Compound, Symmetry, Functional, Shear modulus [GPa]
orthorhombic BeThO₃ (beryllium thorium oxide), Pnma, ML-r²SCAN, 90
monoclinic Y₂NiGe₂ (yttrium nickel germanide), C2/m, ML-r²SCAN, 61